compound  symmetry  method  energy distance from the lowest conduction band to the next [eV]
C5H3Br2HgI2N  C2/c  ML-r²SCAN+rVV10  0.0
YAgOTe  Cmme  ML-r²SCAN  0.3